Rough figures, taken from calculations and perturbed at random

With approximate HSE06, we obtain for a complex of substitutional Te on the As sublattice and a H_i interstitial in In0.5Ga0.5As, with In and Ga in alternate (001) planes (the real alloy is mostly random) (remark: the host may rearrange around Te_As–H_i(0)) a +2/0 ionization level above the VBM of 0.13 eV.
Calculations on a scandium atom occupying a silicon site paired with a carbon interstitial in 4H-SiC in P63mc with approximate HSE06 yield a position of the +1/0 level above the VBM of 1.7 eV.